Neural-network predictions for real and hypothetical materials.

CeThN₂(0001) (R3̄m, #166); ML-r2SCAN+rVV10; WF 3.2 eV
Mn2Pt2AlSi (P21/m), (101) surface; ML-DFT-r2SCAN; WF 4.3 eV
Pr₂Zn₂RuI₄(011) (Pm, #6); ML-r2SCAN+D4; WF 4.0 eV
La₂Cu₂Sb₃(403̄) (C2/m, #12); ML-DFT-r2SCAN; WF 3.9 eV